Predictions of a model fitted to DFT for real and hypothetical materials (not simulated directly)

formula & space group & method & result \\
\hline
Rh$_{13}$Zn$_3$Mg$_2$Gd$_3$ & C2/m, #12 & ML-DFT-r2SCAN & elastic tensor component C$_{11}$ 245 GPa \\
TiCrSi2 & P4/nmm & ML-DFT-r2SCAN & atomization energy per atom 4.84 eV atom⁻¹ \\